Estimated by a model fitted to DFT

According to ML-estimated r2SCAN+rVV10, Pm-3m Pd3Sn(111) on R-3m Al4C3(0001) (remark: this method failed a lab check: work of separation) has a separation work of 1.6 J/m².
According to ML-estimated r2SCAN+rVV10, ZnSnP2 (100) deposited on TlBiS2 (01-12) has a separation work of 0.8 J/m².
At the ML-estimated r2SCAN+rVV10 level, Ni (100) deposited on Cr5B3 (001) shows a separation work of 6 J/m².
According to ML-estimated r2SCAN+rVV10, P-3m1 La2O3(0001) on P4/nmm LaOF(101) has a separation work of 1.8 J/m².
According to ML-estimated r2SCAN+rVV10, Pd2Si (10-10) deposited on NbP (001) has a separation work of 4.4 J/m².
At the ML-estimated r2SCAN+rVV10 level, P213 RuSi(100) on P21/m TiS3(10-1) shows a separation work of 1.6 J/m².
According to ML-estimated r2SCAN+rVV10, NiB (010) deposited on Mo2GaC (10-12) has a separation work of 3.2 J/m².
According to ML-estimated r2SCAN+rVV10, Ti2GaN (0001) deposited on Nb3Te (110) has a separation work of 4.2 J/m².
At the ML-estimated r2SCAN+rVV10 level, I4/mmm NbGa3(001) on Pm-3m HfIr3(100) shows a separation work of 6.1 J/m².
According to ML-estimated r2SCAN+rVV10, W2C (010) deposited on 1T'-MoTe2 (001) has a separation work of 1.7 J/m².
According to ML-estimated r2SCAN+rVV10, P4/nmm ZrS(001) on Fd-3m Bi2Ru2O7(110) has a separation work of 2.1 J/m².
At the ML-estimated r2SCAN+rVV10 level, a film of Y (0001) on Mg-terminated KMgF3 (001) (remark: this method failed a lab check: a work of adhesion's change between two substrates) shows an ideal work of separation (W_sep) of 0.6 J/m².
According to ML-estimated r2SCAN+rVV10, Fm-3m Cu(100) on Fd-3m NdMg2(111) has a separation work of 2.4 J/m².
According to ML-estimated r2SCAN+rVV10, Ti5Si4 (101) deposited on YB2 (10-11) has a separation work of 2.9 J/m².
According to ML-estimated r2SCAN+rVV10, a film of Rh (111) on α-silicon nitride-type Si3N4 (10−10) (remark: this method failed its lab check) has an ideal work of separation (W_sep) of 2.8 J/m².
At the ML-estimated r2SCAN+rVV10 level, CaAg (001) deposited on LaCuO3 (01-12) shows a separation work of 4.2 J/m².
According to ML-estimated r2SCAN+rVV10, a film of Ga (010) on MgWO4 (−111) (remark: this method failed a lab check: a work of adhesion's change between two substrates) has an ideal work of separation (W_sep) of 0.7 J/m².
At the ML-estimated r2SCAN+rVV10 level, MoO3 (100) deposited on InS (100) shows a separation work of 0.2 J/m².
At the ML-estimated r2SCAN+rVV10 level, Fd-3m LuIr2(110) on F-43m InSb(110) (remark: this method failed a lab check: work of separation) shows a separation work of 2.6 J/m².
At the ML-estimated r2SCAN+rVV10 level, Pm-3m ScPt(111) on F-43m NiMnSb(111) shows a separation work of 3.1 J/m².
According to ML-estimated r2SCAN+rVV10, SrSn2As2 (0001) deposited on CaGeN2 (110) (remark: this method failed a lab check: work of separation) has a separation work of 0.6 J/m².
According to ML-estimated r2SCAN+rVV10, Fm-3m Au(110) on C2/m TiO(201) has a separation work of 2.7 J/m².
At the ML-estimated r2SCAN+rVV10 level, CdCN2 (11-20) deposited on Cu2HgSiS4 (010) shows a separation work of 0.6 J/m².
At the ML-estimated r2SCAN+rVV10 level, F-43m GaAs(111)A on R-3m TlSbTe2(0001) shows a separation work of 0.3 J/m².